Machine-learning estimates, not calculations

[surrogate DFT-HSE06] tetragonal ZrO2 in #137, hafnium–vacancy pair moving on the zirconium sublattice, net charge -4: migration barrier = 3.26 eV